Estimates, from a fitted model

For each compound: ML-estimated electrical resistivity [μΩ cm]; ML-estimated thermal conductivity κ [W/(cm K)]; ML-estimated formation enthalpy [eV/atom]; ML-estimated melting point [kelvins]
SrFe2AsP is 160 0.0343 -0.75 1594
PtAs is 44 0.198 -0.43 1155
Bi0.95Sn0.05 is 120 0.071 0.01 513
PrB2Pd2C is 90 0.144 -0.55 1897
Cd3PtN is 80 0.111 -0.13 1098